Estimated by a model fitted to DFT

Within ML-predicted HSE06, an O vacancy beside substitutional Be on the Hf sublattice in monoclinic HfO2 (P21/c) is found to have an energy lowering upon pairing, Be_Hf(0) + v_O(+2) → Be_Hf–v_O(+2) of 1.67 eV.
Within surrogate HSE06, substitutional Na on the La sublattice next to a Na atom occupying a La site in A-type La2O3 is found to have a binding energy of the 0 complex of 0.92 eV.
The nearest-neighbour pair of the As-on-O substitution and one Mg atom in place of a host Si atom in orthorhombic Si2N2O was studied in ML-predicted HSE06 (remark: shallow levels aren't counted), where its +3/+1 level relative to the VBM equals 1.13 eV.
The first-neighbour pair formed by substitutional B on the C site and Te on the Si sublattice in 4H-SiC was studied in surrogate HSE06, where its binding energy, neutral complex from neutral partners equals 3.06 eV.
Within ML-estimated HSE06, the Li_Ga-Se_N complex in wurtzite GaN (remark: shallow levels aren't counted) is found to have a 0/-1 thermodynamic level (from VBM) of 0.85 eV.
Sb substituting Al and migrating via a Al vacancy in the -3 charge state in AlN (wurtzite) was studied in ML-predicted HSE06, where its migration barrier equals 2.69 eV.
Within ML-HSE06, the first-neighbour pair formed by interstitial Li and the Be_Ca substitutional defect in fluorite CaF2 (remark: shallow levels aren't counted) is found to have a thermodynamic +2/+1 level above the valence band of 0.85 eV.
Within ML-predicted HSE06, the interstitial Mo atom [+4] in SnO2 (rutile) is found to have a migration barrier of 1.48 eV.
Within surrogate HSE06, the Cu-on-Cd substitution immediately neighbouring H at an interstitial site in zinc-blende CdTe (F-43m) is found to have a binding energy (positive if they attract) (Fermi level at the valence band's top) of 0.49 eV.
A Na_Zr substitution beside gallium on the zirconium site in monoclinic ZrO2 was studied in ML-HSE06 (remark: shallow levels aren't counted), where its transition level above valence band (-2/-4) equals 2.15 eV.
The F_As-Ga_B complex in cubic BAs was studied in ML-HSE06, where its binding energy (positive if they attract) (F_As(-2) + Ga_B(0) → F_As–Ga_B(-2)) equals 1.4 eV.
Zn substituting for Mg with one Li atom in place of a host Mg atom as its nearest neighbour in B1 MgO was studied in surrogate HSE06, where its binding energy in the neutral charge state equals 1.14 eV.
Within surrogate HSE06, the K_i defect adjacent to one Fe atom in place of a host Zr atom in zircon, ZrSiO4 (remark: shallow levels aren't counted) is found to have a transition level below conduction band (+2/+1) of 6.17 eV.
O_P–V_P pair in the +2 charge state in GaP (F-43m) (zinc-blende) was studied in ML-HSE06, where its migration enthalpy equals 2.73 eV.
Within ML-estimated HSE06, the S interstitial carrying total charge 0 in zinc-blende AlAs is found to have a migration enthalpy of 1.19 eV.
The first-neighbour pair formed by an empty O lattice site and a single Li interstitial in quartz (SiO2) (P3221) was studied in ML-estimated HSE06, where its fixed-charge binding energy for v_O(+2) + Li_i(+1) → v_O–Li_i(+3) equals -1.63 eV.
A nearest-neighbor pair of Sn on the Ga site and an Al atom occupying a Ga site in zinc-blende GaAs was studied in estimated HSE06, where its Fermi-level-dependent binding energy at the conduction band's bottom equals -0.01 eV.
Within ML-estimated HSE06, Lu substituting for Y paired with substitutional Mo on the Y sublattice in bixbyite Y2O3 is found to have a binding energy associated with Lu_Y(0) + Mo_Y(+1) → Lu_Y–Mo_Y(+1) of 0.11 eV.
Within ML-estimated HSE06, a single F interstitial with the V_B defect as its nearest neighbour in h-BN (P63/mmc) is found to have a defect-pair binding energy for v_B(0) + F_i(0) → v_B–F_i(0) of 4.67 eV.
N at an O site paired with interstitial Cu in alpha-quartz GeO2 was studied in ML-HSE06, where its binding energy for all-neutral constituents equals 3.25 eV.
S on C's site next to Sb on C's site in C (Fd-3m) was studied in ML-HSE06, where its binding energy (positive if they attract) (between neutral defects) equals 2.86 eV.
An O interstitial beside a Mn interstitial in germanium was studied in surrogate HSE06, where its binding energy (positive if they attract) (Mn_i(+1) + O_i(0) → Mn_i–O_i(+1)) equals 0.68 eV.
A H_i interstitial beside Zn on the Si site in SiGe, ordered as zinc blende (the real alloy is random) was studied in ML-estimated HSE06, where its complex binding energy for total charge 0 equals 0.96 eV.
Within estimated r2SCAN, Mo hopping via vacancies in NiSi2 (Fm-3m) (fluorite-type, on Si's site, paired with a vacancy of Si) is found to have an energy barrier for diffusion (excluding formation) of 2.08 eV.